Approximate values from a learned model for known or invented materials (not simulated directly).

NaScCr2O8 (space group P-3m1, No. 164), (10-10) surface plane, from the bulk band edges by ML-DFT-HSE06 → VBM depth below vacuum 10.1 eV